All results below come from a machine-learned surrogate that estimates what the named method would give; none is a calculation or measurement. Some random noise has been added.

Within ML-predicted r2SCAN, the interface segregation energy (referenced to the dopant inside the semiconductor, negative if the best interface site attracts it) for interstitial Pd at the junction of LaCu₂ and SiGe (001) (remark: an idealized interface) comes to -2.4 eV.
ML-predicted r2SCAN | a single Zn atom replacing Si located at the Si (001)/amorphous Sc₀.₈Y₀.₂O₁.₅ boundary (remark: an idealized interface; a learned potential made the glass) | interface segregation energy (lowest-energy interface site minus semiconductor bulk site) | about -0.2 eV
Modelling Bi (arsenic type) on Ge (111) with interstitial Ag at the interface (remark: an idealized interface) with ML-predicted r2SCAN, one finds that the dopant segregation energy is about -2.2 eV.
We consider an extra Ru atom between lattice sites at the boundary between Si (110) and a film of YZn₃ (remark: an idealized interface), for which the ML-predicted r2SCAN best-site segregation energy is about -1.63 eV.
The interfacial segregation energy (energy at the preferred interface site, taking the semiconductor interior as zero) obtained with ML-predicted r2SCAN for a single Au interstitial at the buried interface of amorphous Tb₂O₃-covered Si (001) (remark: an idealized interface; a learned potential made the glass) is about -2.6 eV.
For the interface segregation energy (lowest-energy interface site minus semiconductor bulk site) for an interface between HfGe₂ and Si (001) containing an extra Li atom between lattice sites (remark: an idealized interface), the ML-predicted r2SCAN value is -0.3 eV.
The segregation energy per atom (most stable interface position minus a position inside the semiconductor) obtained with ML-predicted r2SCAN for amorphous Al₂O₃ on Si (001) with the C_Si substitutional defect at the interface (remark: an idealized interface; a learned potential made the glass) is -1.55 eV.
For the Pt₂Ge (Fe2P type)/Si (001) interface with C on the Si sublattice (remark: an idealized interface), the minimum segregation energy (interface minus semiconductor interior, at the most favourable site) expected from ML-predicted r2SCAN is about -0.5 eV.
As for N substituting for Si at the V₃Pd/Si (110) interface (remark: an idealized interface), the interfacial segregation energy (energy at the preferred interface site, taking the semiconductor interior as zero) with ML-predicted r2SCAN comes out at -2.2 eV.
This section concerns Be on a host lattice site located at the Si (001)/ZrGe boundary (remark: an idealized interface), whose best-site segregation energy (interface minus semiconductor interior) in ML-predicted r2SCAN is about -2.4 eV.
When Zn occupying one Si site placed at the Rh-on-SiGe (001) interface (remark: an idealized interface) is treated with ML-predicted r2SCAN, the solute segregation energy (energy with the dopant at its preferred interface site less that with it in the semiconductor) is -1.1 eV.
